# Neural-network predictions

We ran ML-r²SCAN on Nb$_{18}$NiPd$_2$V$_3$ (#12) and found that its K$_0$ is 180 GPa.
When BiGeIrO$_6$Rh (#10) is calculated with ML-r²SCAN, the K$_0$ is 198 GPa.
We ran ML-r²SCAN+rVV10 on MgOSi$_3$ (#164) and found that its K$_0$ is 105 GPa.
We ran ML-r²SCAN+rVV10 on K6Mn3Cu3Au6Se22 (F-43m) and found that its K$_0$ is 35.7 GPa.
We ran ML-r²SCAN on Co$_3$NiSn$_6$Ta$_6$ (#148) and found that its K$_0$ is 151 GPa.
We ran ML-r²SCAN on Ti20Si5B32 (I4/mmm) and found that its K$_0$ is 238 GPa.
We ran ML-r²SCAN+rVV10 on monoclinic RbKIn₂Cl₄ (P2/m) and found that its K$_0$ is 19.3 GPa.
We ran ML-r²SCAN+rVV10 on AsS$_2$ (#5) and found that its K$_0$ is 17.9 GPa.
We ran ML-r²SCAN on Cu8Zr15WO40 (P63mc) and found that its K$_0$ is 171 GPa.
When C$_2$Ge$_2$Hf$_5$Zn (#69) is calculated with ML-r²SCAN, the K$_0$ is 154 GPa.
We ran ML-r²SCAN+rVV10 on MnPd (#191) and found that its K$_0$ is 143 GPa.
When CaSrZn (#62) is calculated with ML-r²SCAN, the K$_0$ is 22.3 GPa.
We ran ML-r²SCAN on YMoO4 (I41/a) and found that its K$_0$ is 155 GPa.
When Pt6InSb (Fm-3m) is calculated with ML-r²SCAN, the K$_0$ is 216 GPa.
When As$_2$N$_2$Ni$_2$Sr$_2$Y$_3$ (#25) is calculated with ML-r²SCAN, the K$_0$ is 87 GPa.
We ran ML-r²SCAN on Ag$_2$Ca$_8$Pt$_3$Sn$_3$ (#164) and found that its K$_0$ is 52 GPa.
When NdCr(BO3)2 (R-3) is calculated with ML-r²SCAN, the K$_0$ is 167 GPa.
We ran ML-r²SCAN on Mg$_6$Rh$_6$Ti$_5$W (#65) and found that its K$_0$ is 111 GPa.
We ran ML-r²SCAN+rVV10 on BeK$_6$N$_8$Sn$_5$ (#9) and found that its K$_0$ is 45.3 GPa.
We ran ML-r²SCAN+rVV10 on tricalcium diphosphide (Ca$_3$P$_2$) (#122) and found that its K$_0$ is 47.2 GPa.
When InV (#11) is calculated with ML-r²SCAN, the K$_0$ is 69 GPa.
We ran ML-r²SCAN on Ba$_8$Se$_3$Sn$_4$Te$_9$ (#164) and found that its K$_0$ is 33.5 GPa.
We ran ML-r²SCAN+rVV10 on Bi$_2$FO$_4$ (#15) and found that its K$_0$ is 86 GPa.
We ran ML-r²SCAN on CTiZr$_2$ (#166) and found that its K$_0$ is 119 GPa.
We ran ML-r²SCAN+rVV10 on Ra4Hf3Se2O14 (P-1) and found that its K$_0$ is 90 GPa.
When AgO$_2$Pm (#33) is calculated with ML-r²SCAN, the K$_0$ is 99 GPa.
We ran ML-r²SCAN on Ag$_7$Cr$_4$PdRh$_{12}$ (#164) and found that its K$_0$ is 176 GPa.
We ran ML-r²SCAN on GaPd$_6$Rh (#200) and found that its K$_0$ is 187 GPa.
When MgSiB2H2O7 (P-3) is calculated with ML-r²SCAN+rVV10, the K$_0$ is 101 GPa.
We ran ML-r²SCAN on In$_8$Sc$_7$Se$_{22}$Te$_{35}$W$_7$ (#2) and found that its K$_0$ is 18.2 GPa.
When Al$_9$Cr$_3$Nb$_5$Sc$_{15}$ (#12) is calculated with ML-r²SCAN, the K$_0$ is 86 GPa.
We ran ML-r²SCAN on AsBa$_2$Pd$_6$Si (#166) and found that its K$_0$ is 93 GPa.